| compound | space group | method | result |
|---|---|---|---|
| CsP4N7 | Pnma, No. 62 | ML-r2SCAN shifted to the HSE06 gap | Abbe number 45.6 |
| Si/Si interface on a (001) Si0.3125Ge0.6875 substrate | - | ML-HSE06 with spin–orbit coupling | estimated first layer's gap 0.64 eV |
| AgZnInTe3 | Cm, No. 8 | ML-r2SCAN+rVV10 | Young's modulus 45.4 GPa |
| Cr4AuC2 | Cmcm, No. 63 | ML-r2SCAN | interband ε2 (2 eV) 21.9 |